Surrogate-model predictions

According to estimated HSE06, La on the Si site paired with a Mn_i interstitial in β-Si3N4 in P63/m has a binding energy of the complex formed via La_Si(-1) + Mn_i(-1) → La_Si–Mn_i(-2) of -0.06 eV.
At the ML-estimated HSE06 level, the Li_i defect immediately neighbouring an interstitial N atom in monoclinic Ga2O3 shows a binding energy with pair and constituents neutral of 2.32 eV.